# Machine-learning estimates (not calculations)

According to ML-r²SCAN, ZnCu₂Ir in P4/mmm has a resistivity at 300 K of 7.6 μΩ cm.
At the ML-r²SCAN level, Hf4TiIn2CuP3 in Pmm2 shows a resistivity at 300 K of 44.0 μΩ cm.
According to ML-r²SCAN, Bi₄Ge₃S in Pm has a resistivity at 300 K of 72 μΩ cm.
According to ML-r²SCAN, AlNi₂BaSi₂ in Cmmm has a resistivity at 300 K of 22.5 μΩ cm.
At the ML-r²SCAN level, NiY₈Se₄S₃ in R3̄m shows a resistivity at 300 K of 61 μΩ cm.
At the ML-r²SCAN level, Hf₁₅Y₁₂N₂₈ in R3m shows a resistivity at 300 K of 22.2 μΩ cm.
According to ML-r²SCAN, Be₁₂Rh₃ZnLa₂ in R3̄m has a resistivity at 300 K of 33.7 μΩ cm.
According to ML-r²SCAN, YNb₂C₂ in C2/m has a resistivity at 300 K of 34.0 μΩ cm.
At the ML-PBEsol level, Fe₃GeB₄Mo₃ in Cm shows a resistivity at 300 K of 66 μΩ cm.
According to ML-r²SCAN, GaFe₂Tm in P6₃/mmc has a resistivity at 300 K of 52 μΩ cm.
At the ML-r²SCAN level, HfZr2C3 in P-3m1 shows a resistivity at 300 K of 15.2 μΩ cm.
At the ML-r²SCAN level, Cu4Te5Sb in Pmmn shows a resistivity at 300 K of 61 μΩ cm.
At the ML-PBEsol level, Co2FeP in Fm-3m shows a resistivity at 300 K of 17.8 μΩ cm.
At the ML-PBEsol level, Ta2AsSe4 in C2/m shows a resistivity at 300 K of 114 μΩ cm.
At the ML-PBEsol + SOC level, Ti₂C in P3̄1m shows a resistivity at 300 K of 38.7 μΩ cm.
According to ML-r²SCAN, La₂CSe in R3̄m has a resistivity at 300 K of 101 μΩ cm.
According to ML-PBEsol, Si₄Pt₅ in I4/mmm has a resistivity at 300 K of 28.9 μΩ cm.
At the ML-r²SCAN level, Mg₄Ti₅C₃ in R3̄m shows a resistivity at 300 K of 17.0 μΩ cm.
According to ML-r²SCAN, CsCl-type AgY has a resistivity at 300 K of 19.7 μΩ cm.
According to ML-PBEsol, Ta₆Sc₆HfN₁₃ in C2/m has a resistivity at 300 K of 26.8 μΩ cm.
According to ML-r²SCAN, Zr2Ni2IrPtAl2 in P-4m2 has a resistivity at 300 K of 67 μΩ cm.
According to ML-r²SCAN, Sn₂Ta in Fddd has a resistivity at 300 K of 86 μΩ cm.
At the ML-r²SCAN level, HfTi₉Fe₄Sb₄Ir₃Rh₃ in Fm3̄m shows a resistivity at 300 K of 67 μΩ cm.
At the ML-r²SCAN level, Sc2Sn2PdAu3 in Imma shows a resistivity at 300 K of 42.9 μΩ cm.
At the ML-PBEsol + SOC level, VTi₉As₂C₉N₃ in C2 shows a resistivity at 300 K of 45.7 μΩ cm.
According to ML-r²SCAN, CaAu4Sn2 in I4/mmm has a resistivity at 300 K of 25.9 μΩ cm.
According to ML-r²SCAN, YIrGe in I41md has a resistivity at 300 K of 74 μΩ cm.
At the ML-r²SCAN level, Os₆WHf₂Ti₃ in P3̄m1 shows a resistivity at 300 K of 8.2 μΩ cm.
According to ML-PBEsol, Ti₄GeB₄F in P6₃/mmc has a resistivity at 300 K of 38.1 μΩ cm.
At the ML-PBEsol + SOC level, PtYSi in P6₃/mmc shows a resistivity at 300 K of 32.5 μΩ cm.
According to ML-r²SCAN, Ba3RhIn in Pm has a resistivity at 300 K of 152 μΩ cm.
At the ML-r²SCAN level, Sn₉Cd₁₂BeSc in Pm3̄m shows a resistivity at 300 K of 46.1 μΩ cm.